1. LiCo2P3O10 (P21/m): ML-r2SCAN+U longitudinal sound speed 6.78 km/s
2. Sr5Zr4MoO15 (Cmmm): ML-r2SCAN+U longitudinal sound speed 7.17 km/s
3. KTaCd2H4O7 (Cm): ML-r2SCAN longitudinal sound speed 4.18 km/s
4. Cr3Si4 (I4/mmm): ML-r2SCAN longitudinal sound speed 9.03 km/s